Surrogate-model predictions

With ML-r2SCAN+rVV10, we obtain for Sb (0001)/zinc blende-structured BN (110) (remark: this method failed its lab check) a work of interfacial separation per unit area of 0.46 J/m^2.
With ML-r2SCAN+rVV10, we obtain for a B2 TiTc (100)/rock-salt CdO (100) stack (remark: this method failed a lab check: work of separation) an interface separation energy of 3.22 J/m^2.
Calculations on a CaFe2O4-type SrY2O4 (001)/orthorhombic Pb3O4 (100) stack with ML-r2SCAN+rVV10 yield an interface separation energy of 1.67 J/m^2.
With ML-r2SCAN+rVV10, we obtain for a tetragonal CuInSe2 (110)/rhombohedral KDyS2 (10-14) stack an interface separation energy of 0.53 J/m^2.
Calculations on Pt3Sn (111)/diamond-structured C (001) with ML-r2SCAN+rVV10 (remark: this method failed its lab check) yield a work of interfacial separation per unit area of 3.09 J/m^2.
With ML-r2SCAN+rVV10, we obtain for a rhombohedral Y2C (0001)/cubic CsF (100) stack (remark: this method failed a lab check: work of separation) an interface separation energy of 0.53 J/m^2.
With ML-r2SCAN+rVV10, we obtain for a hexagonal TiSe (10-10)/orthorhombic Y3Ge5 (010) stack an interface separation energy of 1.17 J/m^2.
With ML-r2SCAN+rVV10, we obtain for a cubic PtSn2 (110)/tetragonal SrGa4 (112) stack an interface separation energy of 1.22 J/m^2.